Estimated by a model fitted to DFT

At the ML-predicted HSE06 level, the nearest-neighbour configuration of substitutional Al on the Y site and one Se atom in place of a host O atom in bixbyite Y2O3 shows an energy released by the reaction Al_Y(0) + Se_O(+2) → Al_Y–Se_O(+2) of 1.68 eV. According to ML-estimated HSE06, P at a site normally held by Ga directly beside Cl on the As sublattice in zinc-blende GaAs (space group F-43m) has a binding energy (positive if they attract) (Cl_As(+2) + P_Ga(0) → Cl_As–P_Ga(+2)) of 1.32 eV. According to ML-predicted HSE06, a single Ba atom replacing Hf directly beside C substituting for Hf in monoclinic HfO2 has a binding energy for Ba_Hf(-2) + C_Hf(-2) → Ba_Hf–C_Hf(-4) of 0.5 eV. At the ML-HSE06 level, an empty Ga lattice site and Li at a site normally held by Ga on neighbouring sites in monoclinic Ga2O3 shows an energy lowering upon pairing, Li_Ga(-2) + v_Ga(-1) → Li_Ga–v_Ga(-3) of -0.24 eV. According to ML-predicted HSE06, P on C's site next to Sr on C's site in 4H-SiC has a neutral binding energy of 1.83 eV. According to surrogate HSE06, the K_Zn-H_i pair in zinc-blende ZnS has a binding energy (positive if they attract) (Fermi level at the conduction band's bottom) of -0.25 eV. According to ML-HSE06, the Zn_In substitutional defect in the first coordination shell of one Li atom in place of a host In atom in bixbyite In2O3 has a charge-neutral pair binding energy of 1.39 eV. According to ML-estimated HSE06, substitutional arsenic on the zinc sublattice next to a Co_i interstitial in InGaZnO4 (space group P2/m) (an ordered alloy) has a complex binding energy for total charge +1 of -0.02 eV. According to estimated HSE06, substitutional Sb on the Zr sublattice beside Ge at a Zr site in monoclinic ZrO2 has an energy released by the reaction Ge_Zr(-2) + Sb_Zr(-1) → Ge_Zr–Sb_Zr(-3) of -0.12 eV. According to surrogate HSE06, the nearest-neighbour configuration of the Y-on-Al substitution and a single Ta atom replacing Al in wurtzite AlN has a complex binding energy with E_F at the conduction band's bottom of 0.6 eV. At the surrogate HSE06 level, B in place of one Zr atom next to a P atom occupying a Zr site in Hf0.5Zr0.5O2 in hafnia's polar orthorhombic form, with Hf and Zr in alternate (001) planes shows a stabilization energy of the pair in B_Zr(0) + P_Zr(+1) → B_Zr–P_Zr(+1) of 0.85 eV. According to ML-predicted HSE06, a single Cl atom replacing O adjacent to the Fe-on-Zr substitution in zircon, ZrSiO4 has a fixed-charge binding energy (q = -1) of 1.65 eV. At the ML-estimated HSE06 level, a complex of Sc replacing a B atom and a Ni atom at an interstitial site in h-BN shows a stabilization energy of the pair in Sc_B(0) + Ni_i(0) → Sc_B–Ni_i(0) of 1 eV. At the estimated HSE06 level, Ca on Zn's site next to Sb on Zn's site in wurtzite ZnO shows a binding energy of the complex formed via Ca_Zn(0) + Sb_Zn(+1) → Ca_Zn–Sb_Zn(+1) of 0.11 eV. At the ML-predicted HSE06 level, the Li_Si-Sb_Si pair in silicon shows a binding energy with the Fermi level at mid-gap of 1.01 eV. At the ML-HSE06 level, the nearest-neighbour configuration of one Ni atom in an interstitial position and the P-on-Si substitution in hafnon, HfSiO4 shows a pair binding energy at total charge +3 of -0.88 eV.